A fitted model's guesses for real and hypothetical materials.

K4IO5 [No. 79]
functional: ML-DFT (r2SCAN)
effective mass of holes: 18.3 m_0

K3Co(AsO3)2Cl [Fd-3]
functional: ML-r²SCAN+U
effective mass of holes: 15.4 m_0